# Surrogate-model predictions for materials that may not exist (not simulated directly)

ML-HSE06+SOC predicts that GaAs0.9375Sb0.0625/GaAs0.5Sb0.5 grown on InP(110) has a predicted energy gap of the first layer of 0.480 eV.
ML-HSE06+SOC gives Al0.4375Ga0.5625As/In0.3125Al0.6875As grown on AlAs0.75Sb0.25(001) a predicted energy gap of the first layer of 1.56 eV.
ML-HSE06+SOC predicts that Zn0.0625Cd0.9375Te/Zn0.25Mg0.75Te grown on InAs0.3125Sb0.6875(001) has a predicted energy gap of the first layer of 1.26 eV.
ML-HSE06+SOC predicts that AlAs/Si0.78125Ge0.21875 grown on Si0.25Ge0.75(001) has a predicted energy gap of the first layer of 1.85 eV.
ML-HSE06+SOC gives AlAs0.625P0.1875Sb0.1875/Si0.8125Ge0.1875 grown on Ge(110) a predicted energy gap of the first layer of 1.46 eV.
ML-HSE06+SOC predicts that In0.3125Al0.4375Ga0.25As0.625Sb0.375/Al0.1875Ga0.8125Sb grown on Al0.75Ga0.25Sb(001) has a predicted energy gap of the first layer of 0.65 eV.
ML-HSE06+SOC gives In0.3125Al0.3125Ga0.375As0.4375Sb0.5625/In0.4375Al0.5625As grown on InP(001) a predicted energy gap of the first layer of 0.88 eV.
ML-HSE06+SOC gives Si0.0625Ge0.9375/Si0.59375Ge0.40625 grown on Si0.4375Ge0.5625(001) a predicted energy gap of the first layer of 0.74 eV.
ML-HSE06+SOC gives In0.1875Ga0.8125Sb/In0.1875Al0.8125As0.4375Sb0.5625 grown on InP(110) a predicted energy gap of the first layer of 0.377 eV.
ML-HSE06+SOC gives Al0.4375Ga0.5625As/AlAs0.875Sb0.125 grown on InP(001) a predicted energy gap of the first layer of 1.31 eV.
ML-HSE06+SOC predicts that In0.8125Al0.1875Sb/Hg0.4375Cd0.5625S0.375Te0.625 on Zn0.125Cd0.875Te(001) has a predicted energy gap of the first layer of 0.399 eV.
ML-HSE06+SOC predicts that AlP/In0.1875Ga0.8125As0.625P0.375 grown on AlAs0.0625P0.9375(001) has a predicted energy gap of the first layer of 2.24 eV.
ML-HSE06+SOC predicts that Zn0.75Cd0.1875Mg0.0625S0.125Se0.875/AlAs on ZnSe(001) has a predicted energy gap of the first layer of 2.17 eV.
ML-HSE06+SOC predicts that CdTe/MgS grown on GaAs(110) has a predicted energy gap of the first layer of 0.537 eV.
ML-HSE06+SOC gives InAs0.9375P0.0625/Zn0.125Cd0.5Mg0.375S0.9375Se0.0625 on GaSb(001) a predicted energy gap of the first layer of 0.319 eV.
ML-HSE06+SOC gives In0.3125Ga0.6875P/GaAs0.375Sb0.625 grown on InP(001) a predicted energy gap of the first layer of 1.22 eV.
ML-HSE06+SOC gives MgSe0.9375Te0.0625/In0.1875Al0.8125As0.75Sb0.25 grown on InP(001) a predicted energy gap of the first layer of 3.12 eV.
ML-HSE06+SOC predicts that InAs0.3125P0.6875/Zn0.4375Cd0.5625S0.4375Se0.5625 grown on GaAs(001) has a predicted energy gap of the first layer of 1.04 eV.
ML-HSE06+SOC gives AlSb/In0.75Al0.25Sb grown on GaSb(001) a predicted energy gap of the first layer of 1.45 eV.
ML-HSE06+SOC predicts that Zn0.375Cd0.625Se/InP grown on InP(001) has a predicted energy gap of the first layer of 1.61 eV.
ML-HSE06+SOC predicts that In0.0625Al0.625Ga0.3125P/Hg0.375Zn0.625Se grown on GaP(001) has a predicted energy gap of the first layer of 2.12 eV.
ML-HSE06+SOC gives GaAs0.4375P0.5625/Zn0.25Cd0.1875Mg0.5625S grown on Al0.125Ga0.875P(001) a predicted energy gap of the first layer of 1.90 eV.
ML-HSE06+SOC gives In0.125Al0.875N/In0.1875Ga0.8125N grown on GaN(0001) a predicted energy gap of the first layer of 4.34 eV.
ML-HSE06+SOC gives Al0.625Ga0.375As0.0625Sb0.9375/In0.25Ga0.75As0.3125Sb0.6875 grown on GaP0.125Sb0.875(001) a predicted energy gap of the first layer of 1.27 eV.